La6Ga3Sb3O4 [No. 137] was studied in ML-r2SCAN, where its average interband ε₂ between 800 and 2500 nm equals 7.2.

Co5Si4 [No. 139] was studied in ML-r2SCAN, where its average interband ε₂ between 800 and 2500 nm equals 25.4.

SrMg4In2Sn8Au3 [No. 51] was studied in ML-r2SCAN, where its average interband ε₂ between 800 and 2500 nm equals 55.9.

Within ML-r2SCAN+rVV10, SrLa2ZnN [No. 123] is found to have an average interband ε₂ between 800 and 2500 nm of 20.2.

Within ML-r2SCAN, BaCuAuIr2 [No. 129] is found to have an average interband ε₂ between 800 and 2500 nm of 29.8.

Zr6As2N [No. 12] was studied in ML-r2SCAN, where its average interband ε₂ between 800 and 2500 nm equals 31.9.

ZnPd [Pmmn] was studied in ML-r2SCAN, where its average interband ε₂ between 800 and 2500 nm equals 19.0.

Within ML-r2SCAN, MgZr4Pd5 [No. 123] is found to have an average interband ε₂ between 800 and 2500 nm of 36.3.

Within ML-r2SCAN, NiCu3Au4 [No. 123] is found to have an average interband ε₂ between 800 and 2500 nm of 33.7.

Within ML-r2SCAN, Co2MnPb [No. 225] is found to have an average interband ε₂ between 800 and 2500 nm of 13.4.

Dy2Ag3Ba [No. 8] was studied in ML-r2SCAN, where its average interband ε₂ between 800 and 2500 nm equals 36.3.

Ca2NiSn3 [No. 69] was studied in ML-r2SCAN, where its average interband ε₂ between 800 and 2500 nm equals 19.1.

SrAg5Sn7 [No. 44] was studied in ML-r2SCAN, where its average interband ε₂ between 800 and 2500 nm equals 69.1.

Within ML-r2SCAN, Hf3ZnN [No. 47] is found to have an average interband ε₂ between 800 and 2500 nm of 20.4.

Ag6Pd2Al3 [No. 166] was studied in ML-r2SCAN, where its average interband ε₂ between 800 and 2500 nm equals 29.6.

Hf2Co2Sn [No. 71] was studied in ML-r2SCAN, where its average interband ε₂ between 800 and 2500 nm equals 32.8.

Dy3O [No. 167] was studied in ML-r2SCAN, where its average interband ε₂ between 800 and 2500 nm equals 25.1.

Sc12W3Al [No. 47] was studied in ML-r2SCAN, where its average interband ε₂ between 800 and 2500 nm equals 41.7.

Within ML-r2SCAN, Y5Si3S [No. 193] is found to have an average interband ε₂ between 800 and 2500 nm of 18.0.

NiIrSi [No. 62] was studied in ML-r2SCAN, where its average interband ε₂ between 800 and 2500 nm equals 34.7.

Within ML-r2SCAN, Ta3Pt [No. 123] is found to have an average interband ε₂ between 800 and 2500 nm of 45.2.

Within ML-r2SCAN, Ba2Ca6Pt [No. 225] is found to have an average interband ε₂ between 800 and 2500 nm of 28.0.

Within ML-r2SCAN, ordered Ba0.75Ca0.25Mg [No. 123] is found to have an average interband ε₂ between 800 and 2500 nm of 22.8.

Within ML-r2SCAN, ordered Tb2Tl2In17.5Ga1.5 [No. 166] is found to have an average interband ε₂ between 800 and 2500 nm of 88.5.

Within ML-r2SCAN, Y4Co2Ge4Bi [No. 12] is found to have an average interband ε₂ between 800 and 2500 nm of 26.0.

Within ML-r2SCAN, Ba2NbZrP4 [P2/m] is found to have an average interband ε₂ between 800 and 2500 nm of 10.1.

DyCo2Si2 [No. 139] was studied in ML-r2SCAN, where its average interband ε₂ between 800 and 2500 nm equals 30.8.

BaCo3Al2 [No. 191] was studied in ML-r2SCAN, where its average interband ε₂ between 800 and 2500 nm equals 32.0.

Ga15Ni2Ge12 [No. 139] was studied in ML-r2SCAN, where its average interband ε₂ between 800 and 2500 nm equals 59.2.

Within ML-r2SCAN, ZrPdAgHg [No. 216] is found to have an average interband ε₂ between 800 and 2500 nm of 30.2.

Within ML-r2SCAN, LaZnGa3 [No. 107] is found to have an average interband ε₂ between 800 and 2500 nm of 45.3.

Sc3NiIn3Ge2 [P-62m] was studied in ML-r2SCAN, where its average interband ε₂ between 800 and 2500 nm equals 21.9.